PtTe2/1L MoTe2 contact | ML-r2SCAN+rVV10 with HSE06 band edges (remark: this method failed a lab check) | barrier height ΦBn: 0.62 eV
TiN(110)/1L Sb2Te3 contact | ML-r2SCAN+rVV10 with HSE06 band edges (remark: this method failed a lab check) | barrier height ΦBn: -0.36 eV
monolayer MoTe2 on Al(100) | ML-r2SCAN+rVV10 with HSE06 band edges (remark: this method failed a lab check) | barrier height ΦBn: 0.63 eV
Au(111)/1L WSSe (S side down) contact | ML-r2SCAN+rVV10 with HSE06 band edges (remark: this method failed a lab check) | barrier height ΦBn: 0.62 eV
Co(10-10)/1L Bi2Se3 contact | ML-r2SCAN+rVV10 with HSE06 band edges (remark: this method failed a lab check) | barrier height ΦBn: -0.58 eV
ZrN(100)/1L PdS2 contact | ML-r2SCAN+rVV10 with HSE06 band edges (remark: this method failed a lab check) | barrier height ΦBn: 0.86 eV
Ru(10-11)/1L GaTe contact | ML-r2SCAN+rVV10 with HSE06 band edges (remark: this method failed a lab check) | barrier height ΦBn: 0.79 eV
monolayer WS2 on Ti3C2Cl2 | ML-r2SCAN+rVV10 with HSE06 band edges (remark: this method failed a lab check) | barrier height ΦBn: 0.83 eV
ZrN(100)/1L GaSe contact | ML-r2SCAN+rVV10 with HSE06 band edges (remark: this method failed a lab check) | barrier height ΦBn: 0.47 eV
Rh(110)/1L MoTe2 contact | ML-r2SCAN+rVV10 with HSE06 band edges (remark: this method failed a lab check) | barrier height ΦBn: 0.76 eV
monolayer ZrS3 on Ta2Se | ML-r2SCAN+rVV10 with HSE06 band edges (remark: this method failed a lab check) | barrier height ΦBn: 0.09 eV
PtTe2/1L BiOBr contact | ML-r2SCAN+rVV10 with HSE06 band edges (remark: this method failed a lab check) | barrier height ΦBn: -0.28 eV
Tl(10-10)/1L phosphorene contact | ML-r2SCAN+rVV10 with HSE06 band edges (remark: this method failed a lab check) | barrier height ΦBn: 0.31 eV
Zn(0001)/1L WSe2 contact | ML-r2SCAN+rVV10 with HSE06 band edges (remark: this method failed a lab check) | barrier height ΦBn: 0.72 eV
TiS2/1L MoSi2N4 contact | ML-r2SCAN+rVV10 with HSE06 band edges (remark: this method failed a lab check) | barrier height ΦBn: 1.94 eV
Bi(01-12)/1L PdS2 contact | ML-r2SCAN+rVV10 with HSE06 band edges (remark: this method failed a lab check) | barrier height ΦBn: 0.46 eV
As(01-12)/1L GaTe contact | ML-r2SCAN+rVV10 with HSE06 band edges (remark: this method failed a lab check) | barrier height ΦBn: 0.82 eV
V(110)/1L BiOI contact | ML-r2SCAN+rVV10 with HSE06 band edges (remark: this method failed a lab check) | barrier height ΦBn: -0.63 eV
monolayer PtSe2 on Td-MoTe2 | ML-r2SCAN+rVV10 with HSE06 band edges (remark: this method failed a lab check) | barrier height ΦBn: 0.81 eV
graphite/1L GeSe contact | ML-r2SCAN+rVV10 with HSE06 band edges (remark: this method failed a lab check) | barrier height ΦBn: 1.40 eV
Os(10-10)/1L α-In2Se3 (octahedral In down) contact | ML-r2SCAN+rVV10 with HSE06 band edges (remark: this method failed a lab check) | barrier height ΦBn: 0.01 eV
Cu3Au(111)/1L ZrSe2 contact | ML-r2SCAN+rVV10 with HSE06 band edges (remark: this method failed a lab check) | barrier height ΦBn: 0.23 eV
W(100)/1L WSi2N4 contact | ML-r2SCAN+rVV10 with HSE06 band edges (remark: this method failed a lab check) | barrier height ΦBn: 0.30 eV
Ru(11-20)/1L WSe2 contact | ML-r2SCAN+rVV10 with HSE06 band edges (remark: this method failed a lab check) | barrier height ΦBn: 0.87 eV